According to ML-r²SCAN+rVV10 with HSE06 band edges, TiGa3(112)/cubic C(111) (remark: this method failed a lab check) has a Schottky barrier Φn of 4.3 eV.

At the ML-r²SCAN+rVV10 with HSE06 band edges level, Al(110)/Xe(100), fit 3 (remark: this method failed a lab check) shows a Schottky barrier Φn of 2.8 eV.

At the ML-r²SCAN+rVV10 with HSE06 band edges level, Mg(0001)/Zr3GeO8(101) (remark: this method failed a lab check) shows a Schottky barrier Φn of 1.0 eV.

At the ML-r²SCAN+rVV10 with HSE06 band edges level, SrNb4O6(001)/4H SiC(11-20) (remark: this method failed a lab check) shows a Schottky barrier Φn of 1.8 eV.